Learned estimates of DFT results for known or invented materials (not first-principles results):

Crystal  Symmetry  Functional  Δn(589 nm)
K$_2$NbBr$_2$Cl$_4$  I4/mmm  ML-r2SCAN+rVV10 shifted to the HSE06 gap  0.12
MgCd(AsO$_4$)F  C2/c  ML-r2SCAN shifted to the HSE06 gap  0.03
Sr$_3$Sb$_2$O$_8$  R$\bar{3}$m  ML-r2SCAN shifted to the HSE06 gap  0.03
MgFe$_3$Te$_4$  Cm  ML-r2SCAN shifted to the HSE06 gap  0.3
TiH$_3$N$_5$OZn  P2$_1$  ML-r2SCAN+rVV10 shifted to the HSE06 gap  0.3
Ga$_6$Te$_5$Se  Iba2  ML-r2SCAN+rVV10 shifted to the HSE06 gap  0.14
Rb3TlI4  I4/mmm  ML-r2SCAN shifted to the HSE06 gap + spin-orbit coupling  0.04
CeH2CSe2O6  C2/m, #12  ML-r2SCAN+U shifted to the HSE06 gap  0.3
SbAsSe$_3$  R3m  ML-r2SCAN shifted to the HSE06 gap + spin-orbit coupling  0.7
NaLi$_2$YBr$_6$  R3  ML-r2SCAN+rVV10 shifted to the HSE06 gap  0.006
Mn(HfO$_3$)(SeO$_4$)  P2$_1$/m  ML-r2SCAN+U+rVV10 shifted to the HSE06 gap  0.19
Mg2NbN3  C2/c  ML-r2SCAN shifted to the HSE06 gap  0.3
KMnFeF$_6$  Imma  ML-r2SCAN+U shifted to the HSE06 gap  0.12
Ba$_3$TeSe$_2$  P$\bar{3}$m1  ML-r2SCAN+rVV10 shifted to the HSE06 gap  0.006
C$_{18}$H$_{10}$Cl$_2$O$_2$  P$\bar{1}$  ML-r2SCAN shifted to the HSE06 gap  0.8
Cs$_2$BaBi$_2$TeSe$_4$  R$\bar{3}$m  ML-r2SCAN+rVV10 shifted to the HSE06 gap  0.6